Estimated by a model fitted to DFT

hexagonal NbN(10-10) on a ZnAl2Te4(100) substrate
functional: ML-r2SCAN+rVV10
remark: this method failed a lab check: work of separation
work of separation: 0.3 J/m²

NiAs(10-11) on a Fe(111) substrate
functional: ML-r2SCAN+rVV10
work of separation: 3.6 J/m²

NbO(100) on a TaRuSb(110) substrate
functional: ML-r2SCAN+rVV10
remark: this method failed a lab check: work of separation
work of separation: 3.3 J/m²

La(001)/Mo-terminated Mo2B(001) (CuAl2 type) stack
functional: ML-r2SCAN+rVV10
remark: this method has passed no lab check, and failed one on pairs that react
work of separation: 2.9 J/m²